A fitted model's guesses for real and hypothetical materials (not simulated directly):

At the ML-r²SCAN+rVV10 level, melt-quenched amorphous strontium hafnium tellurium oxide (Hf/(Sr+Hf+Te) = 0.33, Te/(Sr+Hf+Te) = 0.18) (remark: a learned potential made the glass) shows a density (d) of 6.10 g/cm3. According to ML-r²SCAN+rVV10, melt-quenched amorphous silicon lanthanum oxide (La/(Si+La) = 0.32) (remark: a learned potential made the glass) has a density (d) of 3.81 g/cm3. According to ML-r²SCAN+rVV10, melt-quenched amorphous strontium zinc oxide (Sr0.53Zn0.47O) (remark: a learned potential made the glass) has a density (d) of 4.90 g/cm3. According to ML-r²SCAN+rVV10, melt-quenched amorphous Te-Sc-Ge (22 at.% Sc and 18 at.% Ge, balance Te) (remark: a learned potential made the glass) has a density (d) of 5.08 g/cm3. At the ML-r²SCAN+rVV10 level, amorphous Sb36Cr32Al32 oxynitride with 50% N (remark: a learned potential made the glass) shows a density (d) of 4.86 g/cm3. At the ML-r²SCAN+rVV10 level, melt-quenched amorphous boron lanthanum oxide (B0.75La0.25O1.5) (remark: a learned potential made the glass) shows a density (d) of 3.63 g/cm3. At the ML-r²SCAN+rVV10 level, melt-quenched amorphous Sn-Se-Ge (39 at.% Se and 17 at.% Ge, balance Sn) (remark: a learned potential made the glass) shows a density (d) of 5.46 g/cm3. According to ML-r²SCAN+rVV10, amorphous Si72S15Na13 oxide (remark: a learned potential made the glass) has a density (d) of 2.34 g/cm3. According to ML-r²SCAN+rVV10, melt-quenched amorphous hafnium aluminum titanium oxide (Al/(Hf+Al+Ti) = 0.34, Ti/(Hf+Al+Ti) = 0.25) (remark: a learned potential made the glass) has a density (d) of 6.33 g/cm3. According to ML-r²SCAN+rVV10, melt-quenched amorphous boron silicon aluminum barium oxide (Si/(B+Si+Al+Ba) = 0.27, Al/(B+Si+Al+Ba) = 0.22, Ba/(B+Si+Al+Ba) = 0.14) (remark: a learned potential made the glass) has a density (d) of 2.87 g/cm3. At the ML-r²SCAN+rVV10 level, amorphous Ge61B18Ti14Ni7 oxide (remark: a learned potential made the glass) shows a density (d) of 3.47 g/cm3. At the ML-r2SCAN level, amorphous Fe39B30Co20W11 (remark: a learned potential made the glass) shows a density (d) of 9.37 g/cm3. According to ML-r²SCAN+rVV10, melt-quenched amorphous hafnium titanium yttrium oxide (Ti/(Hf+Ti+Y) = 0.22, Y/(Hf+Ti+Y) = 0.22) (remark: a learned potential made the glass) has a density (d) of 7.45 g/cm3. At the ML-r²SCAN+rVV10 level, melt-quenched amorphous AlLaGeON (18.2 at.% Al, 16.6 at.% La, 5.7 at.% Ge, 51.8 at.% O and 7.7 at.% N) (remark: a learned potential made the glass) shows a density (d) of 4.88 g/cm3. At the ML-r²SCAN+rVV10 level, melt-quenched amorphous tantalum aluminum hafnium oxide (Al/(Ta+Al+Hf) = 0.3, Hf/(Ta+Al+Hf) = 0.2) (remark: a learned potential made the glass) shows a density (d) of 7.04 g/cm3. According to ML-r²SCAN+rVV10, melt-quenched amorphous boron germanium oxide (Ge/(B+Ge) = 0.33) (remark: a learned potential made the glass) has a density (d) of 2.55 g/cm3. According to ML-r²SCAN+rVV10, melt-quenched amorphous S-Mg (23 at.% Mg, balance S) (remark: a learned potential made the glass) has a density (d) of 2.28 g/cm3. According to ML-r2SCAN, a-Zn-W-B (40 at.% W and 5 at.% B, balance Zn) (remark: a learned potential made the glass) has a density (d) of 12.39 g/cm3. At the ML-r²SCAN+rVV10 level, melt-quenched amorphous SiZrHfBaON (11.8 at.% Si, 10.6 at.% Zr, 10.6 at.% Hf, 4.9 at.% Ba, 44 at.% O and 18 at.% N) (remark: a learned potential made the glass) shows a density (d) of 5.82 g/cm3. According to ML-r²SCAN+rVV10, melt-quenched amorphous yttrium gallium lanthanum oxide (Y0.61Ga0.23La0.16O1.5) (remark: a learned potential made the glass) has a density (d) of 5.32 g/cm3. At the ML-r²SCAN+rVV10 level, melt-quenched amorphous silicon aluminum zirconium oxide (Al/(Si+Al+Zr) = 0.41, Zr/(Si+Al+Zr) = 0.18) (remark: a learned potential made the glass) shows a density (d) of 3.16 g/cm3. At the ML-r2SCAN level, a-Co-Hf-B (13 at.% Hf and 4 at.% B, balance Co) (remark: a learned potential made the glass) shows a density (d) of 10.11 g/cm3. At the ML-r²SCAN+rVV10 level, melt-quenched amorphous indium gallium tin germanium oxide (Ga/(In+Ga+Sn+Ge) = 0.21, Sn/(In+Ga+Sn+Ge) = 0.15, Ge/(In+Ga+Sn+Ge) = 0.09) (remark: a learned potential made the glass) shows a density (d) of 6.34 g/cm3. At the ML-r²SCAN+rVV10 level, amorphous Hf35Ge34La31 oxide (remark: a learned potential made the glass) shows a density (d) of 6.66 g/cm3. According to ML-r²SCAN+rVV10, melt-quenched amorphous Zr-Si-O (cation ratio Zr:Si = 96:4) (remark: a learned potential made the glass) has a density (d) of 5.41 g/cm3. At the ML-r²SCAN+rVV10 level, melt-quenched amorphous ZrHfSiON (19.7 at.% Zr, 10.6 at.% Hf, 7.6 at.% Si, 35.5 at.% O and 26.7 at.% N) (remark: a learned potential made the glass) shows a density (d) of 6.39 g/cm3. At the ML-r²SCAN+rVV10 level, melt-quenched amorphous tellurium titanium germanium oxide (Te0.5Ti0.32Ge0.18O2) (remark: a learned potential made the glass) shows a density (d) of 4.81 g/cm3. According to ML-r²SCAN+rVV10, amorphous Zn54Ti35Hf11 oxide (remark: a learned potential made the glass) has a density (d) of 5.61 g/cm3. At the ML-r2SCAN level, amorphous Co58Al31C11 (remark: a learned potential made the glass) shows a density (d) of 6.49 g/cm3. At the ML-r2SCAN level, amorphous Fe46Ni33Nb21 (remark: a learned potential made the glass) shows a density (d) of 8.39 g/cm3. At the ML-r²SCAN+rVV10 level, melt-quenched amorphous Se-Ge-S (36 at.% Ge and 12 at.% S, balance Se) (remark: a learned potential made the glass) shows a density (d) of 4.03 g/cm3. At the ML-r²SCAN+rVV10 level, melt-quenched amorphous titanium lanthanum oxide (La/(Ti+La) = 0.29) (remark: a learned potential made the glass) shows a density (d) of 4.78 g/cm3.